Surrogate-model predictions

[ML-predicted r²SCAN+rVV10] film of cubic Ir(100) on cubic Pd3Sn(111): W_sep = 4 J/m^2
[ML-predicted r²SCAN+rVV10] Os(0001) on HfO2(001) (baddeleyite structure) (remark: this method failed a lab check: a work of adhesion's change between two substrates): W_sep = 1.6 J/m^2
[ML-predicted r²SCAN+rVV10] film of cubic Mo3Si(100) on face-centered cubic Pd(111): W_sep = 4.6 J/m^2
[ML-predicted r²SCAN+rVV10] I-42d CuGaSe2(110) on F-43m ZnS(110): W_sep = 1.2 J/m^2